A machine-learned model estimated all of the following values to approximate the stated functional; they are not calculations or measurements. Some random noise has been added.

Property: work of separation after relaxation; system: the TiN(001)/HfO2(101) (tetragonal zirconia structure) interface after the addition of 1.1e15 atoms/cm² of carbon (remark: not checked against measurements); estimated r²SCAN value: 0.4 J/m^2.
With exchange and correlation described by estimated r²SCAN+rVV10, the relaxed separation energy per unit area for Pt(001) in contact with TiSi2(001) (C54 structure) across an interface containing 6.0 titanium atoms per square nanometre (remark: this method has passed no lab check, and failed one on pairs that react) is 3.9 J/m^2.
For a film of Ni(111) on Ga2O3(0001) (corundum structure) with phosphorus impurities at 4.7e14 cm⁻² at the interface (remark: this method failed a lab check: a work of adhesion's change between two substrates), we find the estimated r²SCAN+rVV10 work of separation after relaxation to be about 1.3 J/m^2.
Estimated impurity-modified work of separation for the interface between In(101) and ZnO(11-20) (wurtzite structure) containing hydrogen at an areal density of 6.0 nm^-2 (remark: this method failed a lab check: a work of adhesion's change between two substrates) (estimated r²SCAN+rVV10): about 0.7 J/m^2.
Estimated r²SCAN+rVV10 work of separation for the Cu(001)/B-terminated TiB2(0001) (aluminium diboride structure) stack with 1.4e15 atoms/cm² of nitrogen between the layers (remark: this method has passed no lab check, and failed one on pairs that react): about 1.7 J/m^2.
Within estimated r²SCAN+rVV10, the relaxed adhesion energy (work per area to split the interface, minimized over which surface keeps the impurity) for W(110) in contact with TaN-terminated Ta2N(10-11) (ε-Fe2N structure) across an interface containing fluorine at a coverage of 0.55 ML (remark: this method has passed no lab check, and failed one on pairs that react) comes to 1.1 J/m^2.
Evaluating the relaxed separation work (lower of the values for leaving the impurity on the film or on the substrate) for an interface holding hydrogen at a dose of 1.1e15 cm^-2 between Ir(111) and Nb2O5(110) (B-type pentoxide structure) (remark: this method failed a lab check: a work of adhesion's change between two substrates) with estimated r²SCAN+rVV10 gives 0.8 J/m^2.
The work of adhesion (energy per area to part the interface into relaxed surfaces, leaving the impurity where the energy is lower) obtained with estimated r²SCAN+rVV10 for the NiAl(110)/NiSi2(110) (fluorite structure) stack with aluminum impurities at 9.8e14 cm⁻² between the layers (remark: this method has passed no lab check, and failed one on pairs that react) is 2.9 J/m^2.
Evaluating the work of separation (relaxed separated slabs minus the joined interface, per unit area, with the impurity on its preferred side) for the Mo(110)/Y2Si2O7(110) (thortveitite structure) junction incorporating 1.0e15 nitrogen atoms per square centimetre (remark: this method failed a lab check: a work of adhesion's change between two substrates) with estimated r²SCAN+rVV10 gives 1.5 J/m^2.
Applied to an overlayer of Ag(111) on IrO2(100) (rutile structure) with an amount of fluorine equivalent to 0.20 ML at the buried interface (remark: not checked against measurements), estimated r²SCAN gives the interfacial work of separation (both surfaces relaxed, impurity retained by the one that binds it more strongly) as 1.2 J/m^2.
The estimated r²SCAN+rVV10 result for the relaxed work of separation (cost per unit area of detaching the film, with the impurity on the more favourable face) of the interface between Ru(0001) and B-terminated VB2(0001) (aluminium diboride structure) containing a sheet density of 9.3e14 sulfur atoms per cm² (remark: this method has passed no lab check, and failed one on pairs that react) is 0.3 J/m^2.
For reference, the estimated r²SCAN+rVV10 interfacial work of separation (both surfaces relaxed, impurity retained by the one that binds it more strongly) for Ru(0001) in contact with BaO-terminated BaSnO3(001) (cubic perovskite structure) across an interface containing an amount of carbon equivalent to 3/4 ML (remark: this method failed a lab check: a work of adhesion's change between two substrates) is 1.0 J/m^2.
The value we adopt for the estimated r²SCAN+rVV10 relaxed work of separation of the Ni(001)/HfO2(-111) (baddeleyite structure) interface with 5.7 hydrogen atoms per square nanometre (remark: this method failed a lab check: a work of adhesion's change between two substrates) is 1.4 J/m^2.
Estimated r²SCAN relaxed separation energy per unit area for the W(110)-on-WSi2(110) (molybdenum disilicide structure) interface carrying 8.5 fluorine atoms per square nanometre (remark: not checked against measurements): 0.65 J/m^2.
For reference, the estimated r²SCAN+rVV10 film-substrate work of separation (including relaxation, with the impurity remaining on the surface where it is more stable) for Ru(0001) on O-terminated PdCoO2(0001) (delafossite structure) with 12.5 fluorine atoms per square nanometre trapped beneath the film (remark: this method has passed no lab check, and failed one on pairs that react) is about 0.5 J/m^2.
For a system consisting of an overlayer of Sb(0001) on Nb-terminated NbB2(0001) (aluminium diboride structure) with 2.8 atoms/nm² of hydrogen at the buried interface (remark: this method has passed no lab check, and failed one on pairs that react), the estimated r²SCAN+rVV10 work of separation (relaxed separated slabs minus the joined interface, per unit area, with the impurity on its preferred side) is 1.7 J/m^2.
